# Surrogate-model predictions (not simulated directly)

With ML-r2SCAN+rVV10, we obtain for Na$_{2}$SnGeI$_{3}$Br$_{3}$ in No. 11 a formation energy per atom of -0.99 eV atom⁻¹.
Calculations on LaIn$_{3}$GaAsRh$_{26}$ in No. 129 with ML-DFT (r2SCAN) yield a formation energy per atom of -0.22 eV atom⁻¹.
Calculations on Ag$_{2}$Zn$_{5}$Rh in No. 55 with ML-DFT (r2SCAN) yield a formation energy per atom of -0.15 eV atom⁻¹.
With ML-r2SCAN+rVV10, we obtain for Sn4As2Se in Cmcm a formation energy per atom of -0.12 eV atom⁻¹.
With ML-r2SCANh, we obtain for KHf2N3 in P63/mmc a formation energy per atom of -1.61 eV atom⁻¹.
With ML-DFT (r2SCAN), we obtain for Zr$_{20}$Al$_{3}$Sn$_{3}$Bi$_{6}$ in No. 162 a formation energy per atom of -0.51 eV atom⁻¹.
With ML-hybrid DFT (HSE06), we obtain for Tl$_{3}$SbO$_{4}$ in No. 31 a formation energy per atom of -0.94 eV atom⁻¹.
With ML-DFT (r2SCAN), we obtain for SnRu$_{10}$Au$_{6}$BrF$_{6}$ in No. 160 a formation energy per atom of -0.55 eV atom⁻¹.